ML-r2SCAN+rVV10 with HSE06 band edges gives Na(110) on SiC(110) (zinc blende structure) an n-type Schottky barrier of 0.48 eV.

ML-r2SCAN+rVV10 with HSE06 band edges gives Ag(001) on CeO2(111) (fluorite structure) an n-type Schottky barrier of 0.83 eV.

ML-r2SCAN+rVV10 with HSE06 band edges predicts that a W(110) coating on LaGaO3(120) has an n-type Schottky barrier of 1.99 eV.

ML-r2SCAN+rVV10 with HSE06 band edges gives Zn(0001) on GeO2(0001) (quartz structure) an n-type Schottky barrier of 0.34 eV.

ML-r2SCAN+rVV10 with HSE06 band edges gives an In(101) coating on YAlO3(010) an n-type Schottky barrier of 3.52 eV.

ML-r2SCAN+rVV10 with HSE06 band edges predicts that a W(110) coating on SrO-terminated SrTiO3(001) has an n-type Schottky barrier of 0.05 eV.

ML-r2SCAN+rVV10 with HSE06 band edges gives a Sn(100) coating on MgCO3(10−14) an n-type Schottky barrier of 2.70 eV.

ML-r2SCAN+rVV10 with HSE06 band edges gives a Ga(010) coating on corundum-type Al2O3(0001) an n-type Schottky barrier of 4.88 eV.

ML-r2SCAN+rVV10 with HSE06 band edges predicts that a CoAl(110) coating on LaScO3(010) has an n-type Schottky barrier of 2.92 eV.

ML-r2SCAN+rVV10 with HSE06 band edges predicts that a W(110) coating on rutile-type GeO2(100) has an n-type Schottky barrier of 0.27 eV.

ML-r2SCAN+rVV10 with HSE06 band edges predicts that an Ir(111) coating on LaOBr(001) has an n-type Schottky barrier of 2.14 eV.

ML-r2SCAN+rVV10 with HSE06 band edges gives a Mo(110) coating on Ca-terminated CaTiO3(010) an n-type Schottky barrier of 0.35 eV.

ML-r2SCAN+rVV10 with HSE06 band edges gives an AgMg(110) coating on corundum-type Al2O3(0001) an n-type Schottky barrier of 3.60 eV.

ML-r2SCAN+rVV10 with HSE06 band edges gives a Cu(111) coating on KMgF3(110) an n-type Schottky barrier of 3.55 eV.

ML-r2SCAN+rVV10 with HSE06 band edges gives a Mo(110) coating on WO3(010) an n-type Schottky barrier of -0.13 eV.

ML-r2SCAN+rVV10 with HSE06 band edges predicts that a Ta(110) coating on rutile-type GeO2(101) has an n-type Schottky barrier of 0.37 eV.